Output of a DFT surrogate for real and hypothetical materials (not simulated directly).

We ran an ML model of the study of a defect (r2SCAN, against HSE06's band edges) on Rh in an interstitial position (Rh_i) in C12H26S2 (P-1, no. 2) (remark: further charges may be stable) and found that its defect formation energy at mid-gap under the most favorable growth conditions is 3.8 eV.
We ran ML-r2SCAN+rVV10 on Rb2TaNbAg4S8 (I222) and found that its isotope-pure κ_ph at T = 300 K, averaged over directions (BTE, r2SCAN) is 0.4 W/m·K.
When Ge3(VO4)F3 (P1, no. 1) is calculated with ML-HSE06, the estimated electronic band gap is 2.9 eV.
We ran ML-r2SCAN+rVV10 on V2O3(WO4)2 (C2/c, no. 15) and found that its bulk modulus is 68 GPa.
When a (101)-oriented surface of Er3GaS6 (Cmc21, no. 36) is calculated with ML-r2SCAN (remark: 4f levels left out), the E_vac − E_VBM is 5.9 eV.
We ran ML-HSE06 on a (001)-oriented surface of YSb3O9 (Cmcm, no. 63) (from the bulk band edges) and found that its E_vac − E_VBM is 6.8 eV.
When YNiRu2B (P4/mmm, no. 123) is calculated with ML-r2SCAN, the estimated electronic band gap is 0.0 eV.
We ran ML-HSE06 on substitutional Cl on the O site (ClO) in BaIn2O4 (P21/c, no. 14) (remark: further charges may be stable) and found that its (+1/0) defect level above the top of the valence band is 2.7 eV.
We ran ML-r2SCAN+rVV10 on Na2AuGe (Cmcm, no. 63) (temperature: 300) and found that its isotope-pure κ_ph at T = 300 K, averaged over directions (BTE, r2SCAN) is 1.1 W/m·K.
We ran ML-RPBE on the (301) surface of Pt8Ga (I4/mmm) and found that its H adsorption energy (RPBE) is -0.4 eV.
When As in an interstitial position (As_i) in Pa3Rh3Sb4 (I-43d, no. 220) (at the defect's most favorable μ limit) is calculated with ML-r2SCAN with HSE06 band edges (remark: further charges may be stable), the E_form (E_F at midgap) is 2.7 eV.
We ran ML-r2SCAN on a dilute Ti solute in silver (Fm-3m, no. 225) and found that its solution energy relative to the elemental solute is 0.6 eV.
We ran ML-r2SCAN+rVV10 on Y (0001)/Ta-terminated ε-TaN-structured TaN (0001) (remark: this method failed a lab check) and found that its work of interfacial separation per unit area is 3.9 J/m2.
We ran ML-r2SCAN on ZrMo6Re2C9 (P-6m2, no. 187) and found that its E_form is -0.2 eV per atom.
When KTa0.5Nb0.5O3/PbTiO3 on LaScO3(001) is calculated with an ML model of a dielectric-dependent hybrid + SOC (remark: this method failed a lab check), the VBM of KTa0.5Nb0.5O3 relative to PbTiO3 is -0.9 eV.
We ran ML-r2SCAN+rVV10 on C26H29HgIO3 (P1, no. 1) and found that its hole mass is 10 mₑ.